Estimates from a network trained on simulations for real and hypothetical materials (not simulated directly):

When a cubic Ag(110)/tetragonal Sr₃Ti₂O₇(001) stack is calculated with ML-r2SCAN+rVV10 (remark: this method failed a lab check), the separation work is 0.80 J/m². We ran ML-r2SCAN+rVV10 on a cubic YPt₂(110)/rhombohedral Ge₄As₂Te₇(0001) stack (remark: this method failed a lab check) and found that its separation work is 1.70 J/m². We ran ML-r2SCAN+rVV10 on an orthorhombic Si₂N₂O(110)/cubic Pt(100) stack (remark: this method failed a lab check) and found that its separation work is 2.38 J/m². When R-3m RbLaSe2(11-20) on Pnma GdScO3(100) is calculated with ML-r2SCAN+rVV10 (remark: this method failed a lab check), the separation work is 0.92 J/m². We ran ML-r2SCAN+rVV10 on a rhombohedral MoB₂(101̄4)/tetragonal TiAl(101) stack (remark: this method failed a lab check) and found that its separation work is 4.08 J/m². When a cubic RbF(100)/cubic LiH(100) stack is calculated with ML-r2SCAN+rVV10 (remark: this method failed a lab check), the separation work is 0.34 J/m². We ran ML-r2SCAN+rVV10 on a trigonal HfS₂(0001)/monoclinic SrBi₂O₄(100) stack (remark: this method failed a lab check) and found that its separation work is 0.25 J/m². When a monoclinic As₂Te₃(001)/cubic CsBr(110) stack is calculated with ML-r2SCAN+rVV10 (remark: this method failed a lab check), the separation work is 0.23 J/m².